Rough figures, taken from calculations and perturbed at random

compound & symmetry & case & theory & E_b (energy cost of separating the pair) for neutral pair from neutral constituents [eV] \\
\hline
HfO2 & Pca21 & C on O's site next to La on Hf's site & approximate HSE06 & 3.38 \\